Estimated by a model fitted to DFT

According to ML-r²SCAN+rVV10, Ag(100) on top of NbRu(101) has a separation work of 2.8 J m-2.
According to ML-r²SCAN+rVV10, Ta(100) on top of Nb2Se(100) has a separation work of 3.1 J m-2.
At the ML-r²SCAN+rVV10 level, CrSb(0001) on top of CaMg2N2(0001) (remark: this method failed a lab check: work of separation) shows a separation work of 1.6 J m-2.
At the ML-r²SCAN+rVV10 level, Li(111) on top of Ta2Ni(110) shows a separation work of 2.6 J m-2.